Machine-learning estimates for possibly hypothetical materials

Q: What does ML-DFT-r2SCAN give for Ca3PdPt8 [R-3m]?
A: The formation energy with spin-orbit coupling is -0.8 eV/atom.

Q: What does ML-r2SCAN+U give for La4YSi3Ni8Pd [P-3m1]?
A: The mean field temperature is 26 K.

Q: What does ML-HSE06+SOC give for the Ge0.1875Si0.8125/Ge0.3125Si0.6875 heterojunction (substrate: GaAs(001))?
A: The predicted first layer's gap is 0.7 eV.

Task: estimate the ML-r2SCANh result for Ra6SrCuTi8O24 [Cmcm].
Answer: magnetisation 0.01 T